Machine-learning estimates, not calculations

| Formula | Space group | System | Functional | Remark | Result |
|---|---|---|---|---|---|
| elemental silicon | - | (Co_i + Co_i) complex | ML-estimated HSE06 | shallow levels aren't counted | (1+/0) CTL above the VBM 0.77 eV |
| 4H-carborundum | P6_3mc | (Sc_Si + Na_C) complex | ML-estimated HSE06 | - | binding energy (isolated defects minus complex) for Na_C²⁺ + Sc_Si¹⁻ → (Na_C–Sc_Si)¹⁺ 1.9 eV |